ML estimates for possibly hypothetical materials (not simulated directly):

crystalline NbFe on amorphous HfO2 with 2 O/nm² between them | ML-r²SCAN (remark: a learned potential made the glass; this method failed a lab check) | EWF: 4.0 eV
AgTaWO<sub>6</sub> [R3], (0001) slab, from the bulk band edges | ML-HSE | ionisation energy: 6.9 eV
non-crystalline 76.7Al<sub>2</sub>O<sub>3</sub>-11.7B<sub>2</sub>O<sub>3</sub>-5.8La<sub>2</sub>O<sub>3</sub>-5.8HfO<sub>2</sub> (mol%) | ML-r2SCAN+rVV10 (remark: a learned potential made the glass) | dens.: 3.6 g/cm³
LaYMn<sub>4</sub>Ge<sub>4</sub> [P4/mmm], (110) slab | ML-r²SCAN | electron work function: 3.6 eV
CuPd(110) on BaSO4(001) (baryte structure) | ML-r2SCAN+rVV10 with HSE06 band edges | n-type Schottky barrier height: 4.4 eV
amorphous Ge38Sb8Se54 | ML-r2SCAN+rVV10 (remark: a learned potential made the glass) | Young's modulus E: 25 GPa
amorphous N55Si31Au14 oxide | ML-r2SCAN+rVV10 (remark: a learned potential made the glass) | Young's modulus E: 44 GPa
Mg<sub>3</sub>BiAs<sub>2</sub>P [C2/m], carbon-for-phosphorus substitution (C<sub>P</sub>) | ML-HSE (remark: further charges may be stable) | ε(0/-) − E<sub>v</sub>: 0.0 eV
Yb<sub>2</sub>CuAu<sub>3</sub> [P4mm] | ML-r²SCAN | plasma frequency ω<sub>p</sub>: 3.6 eV
Ti<sub>10</sub>Cr<sub>9</sub>Si<sub>5</sub> [P4<sub>2</sub>/m] | ML-GGA-PBEsol | ρ(300 K): 134 μΩ-cm
NbAl<sub>3</sub>Fe<sub>3</sub>Co<sub>3</sub> [Cm] | ML-r²SCAN | enthalpy of formation: -0.2 eV per atom
YGaO<sub>3</sub> [R-3] | ML-r²SCAN (remark: without LO-TO splitting) | top zone-centre optical mode: 642 1/cm
In0.6875Al0.3125Sb/In0.8125Al0.0625Ga0.125Sb on InSb(110) | ML-HSE06+SOC (remark: this method failed a lab check) | barrier height for holes going from the first layer to the second layer: -0.1 eV
arsenic dioxide [Pnma], chlorine-for-oxygen substitution (Cl<sub>O</sub>), growth conditions giving the lowest defect formation energy | ML-r2SCAN+rVV10 with HSE06 band edges (remark: further charges may be stable) | defect formation energy at mid-gap: 1.9 eV
BaZr3O4F6 [Fm-3m] | ML-r²SCAN | electron effective mass: 4 m_0
Sc<sub>2</sub>TiIn [Cmcm] | ML-r²SCAN | bulk modulus B<sub>0</sub>: 74 GPa